Machine-learning estimates, not calculations

| compound | space group | system | functional | remark | ε(+2/+1) − E_v [eV] |
|---|---|---|---|---|---|
| 4H-SiC | P63mc | Ba on C's site next to vanadium (V, which isn't a vacancy) on Si's site | ML-HSE | shallow levels aren't counted | 0.59 |